orthorhombic RbPr(SI4)2 in Pnna | ML-r2SCAN | m_e*: 2.37 m_0
monoclinic Ba2LaPaS6 in P2_1/c | ML-r²SCAN+rVV10 | m_e*: 19.9 m_0
hexagonal CsLuS2 in P6_3/mmc | ML-r²SCAN+rVV10 | m_e*: 0.48 m_0
monoclinic Pa3CuI3Cl19 in C2/m | ML-r²SCAN+rVV10 | m_e*: 9.0 m_0
monoclinic Mn2SnGeO8 in C2/m | ML-r²SCAN+U | m_e*: 1.19 m_0
orthorhombic Ag3CuS2 in Pbcm | ML-r²SCAN+rVV10 | m_e*: 0.32 m_0
Fe5CdS6 in P31m | ML-r²SCAN, without spin-orbit coupling, over all directions | m_e*: 5.0 m_0
monoclinic Ca2AlMoO6 in P2_1/c | ML-r²SCAN+U | m_e*: 1.99 m_0
triclinic Y4MnN5 in P-1 | ML-r2SCAN | m_e*: 1.08 m_0
orthorhombic Ca2CeH8 in Immm | ML-r2SCAN | m_e*: 18.4 m_0
monoclinic Rb6TaCu2SeBr14Cl5 in Cm | ML-r²SCAN+rVV10 | m_e*: 1.41 m_0
K4CaY2Se6 in C2 | ML-r²SCAN+rVV10 | m_e*: 0.62 m_0
tetragonal KYC8O8 in P4/mcc | ML-r2SCAN | m_e*: 1.79 m_0
monoclinic Li5U3Hg3Rh2Br18Cl8 in P2_1/c | ML-r²SCAN+rVV10 | m_e*: 10.9 m_0
rhombohedral Ba3Sr3TeO8 in R3c | ML-r2SCAN | m_e*: 1.31 m_0
monoclinic Na5AgSe12 in P2_1 | ML-r²SCAN+rVV10 | m_e*: 0.93 m_0
triclinic Si8Rb12O5 in P-1 | ML-r²SCAN+rVV10 | m_e*: 1.26 m_0
triclinic Na13Pa3CrSn3S20 in P1 | ML-r2SCAN | m_e*: 16.0 m_0
triclinic C16H10CdN4O4Mo2 in P-1 | ML-r²SCAN+rVV10 | m_e*: 8.5 m_0
rhombohedral Mg2EuB6O12 in R-3 | ML-r2SCAN | m_e*: 0.57 m_0
orthorhombic SrLa2Se4 in P2_12_12_1 | ML-r²SCAN+rVV10 | m_e*: 0.78 m_0
Cu4O(PO4)2 in Pnma | ML-r2SCAN | m_e*: 10.5 m_0
orthorhombic Rb2Be3S4 in Ibam | ML-r2SCAN | m_e*: 0.56 m_0
triclinic In2CrGeS4 in P1 | ML-r2SCAN | m_e*: 1.31 m_0
trigonal Ti2SiB2Te2O15 in P3 | ML-r²SCAN+rVV10 | m_e*: 2.07 m_0
Ca3Ce2V3O16 in P21/m | ML-r²SCAN+U | m_e*: 33 m_0
cubic Sr4HfP4 in P-43n | ML-r²SCAN+rVV10 | m_e*: 1.22 m_0
monoclinic C10H15NO3 in P2_1 | ML-r²SCAN+rVV10 | m_e*: 7.1 m_0
Sr5Al3F19 in I4/m | ML-r2SCAN | m_e*: 0.56 m_0
Ni14ScVO16 in P4/mmm | ML-r²SCAN+U | m_e*: 2.66 m_0
hexagonal RbNaY2Rh2F14 in P6_3/mmc | ML-r2SCAN | m_e*: 9.6 m_0
monoclinic Ca10Ti6Sn5Pb4O40 in C2/m | ML-r2SCAN | m_e*: 0.66 m_0